Within ML-r²SCAN, the Ge2Si2Te3 (01-15) surface in No. 166 is found to have a work function of 4.55 eV.